Machine-learning estimates, not calculations

surrogate r²SCAN+rVV10 predicts that a fcc Pd(111)/cubic TmAu(110) stack has a work of interfacial separation of 3.95 J/m^2.
surrogate r²SCAN+rVV10 predicts that I4/mcm Mo5Ge3(100) on P212121 ZnO2H2(101) (remark: this method failed a lab check: work of separation) has a work of interfacial separation of 1.27 J/m^2.
surrogate r²SCAN+rVV10 gives a WC-type MoP(10-10)/cubic Yb(111) stack a work of interfacial separation of 3.14 J/m^2.
surrogate r²SCAN+rVV10 gives a tetragonal Ta2Ni(110)/orthorhombic AlTaO4(010) stack (remark: this method failed a lab check: work of separation) a work of interfacial separation of 2.58 J/m^2.